Estimated by a model fitted to DFT

W substituting Sc and migrating via a Sc vacancy in the 0 charge state in Sc2O3 (Ia-3) (bixbyite) was studied in ML-estimated HSE06, where its long-range migration barrier equals 3.51 eV.
Migration of interstitial tungsten in GaAs (F-43m) (zinc-blende, charge +3) was studied in ML-r2SCAN, where its rate-limiting migration barrier equals 1.58 eV.
Within ML-predicted r2SCAN, Ag_int in charge state -1 in diamond is found to have a kinetic barrier to long-range diffusion of 5.07 eV.
Within ML-HSE06, interstitial Te atoms in charge state -2 in HfO2 (monoclinic) is found to have a migration energy of 2.05 eV.
The Y_Al–V_Al complex in fcc Al was studied in estimated r2SCAN, where its kinetic barrier to long-range diffusion equals 1.12 eV.
Hf substituting Ca and migrating via a Ca vacancy in the 0 charge state in CaF2 (fluorite-type) was studied in ML-r2SCAN, where its migration barrier equals 2.87 eV.
Within surrogate r2SCAN, interstitial Zn in the +2 charge state in ZrO2 (tetragonal) is found to have a migration barrier of 1.68 eV.
Within ML-r2SCAN, interstitial Ta diffusion in Al2O3 (C2/m) (θ-phase, charge +3) is found to have a migration barrier of 1.75 eV.